{"formula": "Ta₂ONb₄Br₁₀", "sg": "No. 2", "xc": "ML-r²SCAN+rVV10", "hole eff. mass [m_0]": 5.3}
{"formula": "CsRbWS₄", "sg": "No. 11", "xc": "ML-r²SCAN+rVV10", "m_e* [m_0]": 1.61}